Estimates, from a fitted model

# ML-estimated band gap [electron volts]; ML-estimated thermal conductivity [W/mK]; ML-estimated formation enthalpy [eV/atom]; ML-estimated bulk modulus [GPa]; ML-estimated highest phonon frequency [THz]
NaErTi4O10: 3.29 1.72 -3.3 144 26.5
Ga2Na3AsS6: 2.77 1.02 -1.0 28.4 12.8
NiK2N2: 1.06 3.23 -0.20 32.0 32.1
CsSb2Te4: 0.62 0.56 -0.37 18.7 5.21
Na3Dy2AlSe6: 2.75 1.04 -1.7 38.8 8.63
Rb9NdO6: 2.68 0.89 -1.6 31.0 10.6
Sc6Mg3NdNaSe14: 2.01 2.06 -1.8 60 9.23
CuAlBe2Te4: 2.31 9.2 -0.46 59 14.1
CaSiB4O9: 8.07 4.67 -3.0 135 40.0
ReRb2F9: 3.34 0.83 -2.5 15.5 21.3
In8S2.26Te12.74: 1.08 0.59 -0.37 24.7 8.44
KScSe0.5S1.5O6: 4.61 1.73 -2.3 41.2 34.9
BaP4Se7: 2.11 1.01 -0.54 24.6 13.3
TeAsF: 1.64 1.98 -0.9 22.4 10.3
Ba2Ca1.96Sr0.04Bi2S: 0.61 0.78 -1.4 35.6 8.10
Ag3KS2: 1.29 0.470 -0.50 40.9 7.52
Ba2Sn: 0.66 0.70 -0.68 21.6 3.42
tetragonal Si2Se (I4/mmm, no. 139): 0.92 11.1 -0.27 40.6 15.8
orthorhombic Li1.2Cs1.8AsO4 (Pnma, no. 62): 5.43 1.09 -2.1 33.5 26.6
ZrBiAgS4: 1.30 0.75 -0.9 57 10.4
CsCdCl0.12Br2.88: 4.03 0.449 -1.6 20.7 6.10
Si0.98Ni0.02: 1.00 29.3 -0.03 92 15.3
monoclinic AgInSeO (Cc, no. 9): 1.22 0.98 -0.8 60 14.7
Al0.02Cr2Cd0.98Se3.88: 1.27 2.93 -0.73 80 8.97